Estimated by a model fitted to DFT

Q: What does ML-predicted r2SCAN+rVV10 give for tetragonal Pr2O2Te(101) deposited on trigonal La2O2Se(0001)?
A: The interfacial work of separation is 0.8 J/m².

Q: What does ML-predicted r2SCAN+rVV10 give for fcc Pt(111) deposited on L12 NbIr3(110)?
A: The interfacial work of separation is 4.8 J/m².

Task: estimate the ML-predicted r2SCAN+rVV10 result for cubic ZrB12(110) deposited on cubic LaAlO3(110) (remark: this method failed a lab check: work of separation).
Answer: interfacial work of separation 2.2 J/m²

Task: estimate the ML-predicted r2SCAN+rVV10 result for hexagonal ZrNi3(0001) deposited on trigonal TiS2(0001) (remark: this method failed a lab check: work of separation).
Answer: interfacial work of separation 2.1 J/m²

Q: What does ML-predicted r2SCAN+rVV10 give for a Ta(110)/Ta2B(101) stack (remark: this method has passed no lab check, and failed one on pairs that react)?
A: The interfacial work of separation is 4.8 J/m².

Q: What does ML-predicted r2SCAN+rVV10 give for monoclinic Ni3Sn4(001) deposited on rock-salt NaI(100) (remark: this method failed a lab check: work of separation)?
A: The interfacial work of separation is 0.3 J/m².

Q: What does ML-predicted r2SCAN+rVV10 give for MAX-phase Ti2AlN(0001) deposited on orthorhombic K2PtS2(001) (remark: this method failed a lab check: work of separation)?
A: The interfacial work of separation is 0.5 J/m².

Q: What does ML-predicted r2SCAN+rVV10 give for bcc W(110) deposited on orthorhombic Sr2Ge(001) (remark: this method failed a lab check: work of separation)?
A: The interfacial work of separation is 2 J/m².

Q: What does ML-predicted r2SCAN+rVV10 give for cubic BaNbO3(111) deposited on bcc Na(111)?
A: The interfacial work of separation is 1.1 J/m².

Q: What does ML-predicted r2SCAN+rVV10 give for P63/mmc Ti(0001) on Pbam Ca2SnO4(010) (remark: this method failed a lab check: work of separation)?
A: The interfacial work of separation is 4.7 J/m².

Task: estimate the ML-predicted r2SCAN+rVV10 result for Fm-3m VH2(111) on Pnma SrZnO2(001) (remark: this method failed a lab check: work of separation).
Answer: interfacial work of separation 1.3 J/m²

Task: estimate the ML-predicted r2SCAN+rVV10 result for P63/mmc Hf2S(10-12) on Pmn21 WTe2(001).
Answer: interfacial work of separation 1.7 J/m²